Estimates from a network trained on simulations for real and hypothetical materials (not simulated directly):

We ran ML-r2SCAN on the (10-1) surface of monoclinic Ge₂Sc₂Tm₃ [C2/c] and found that its vacuum work function is 3.22 eV.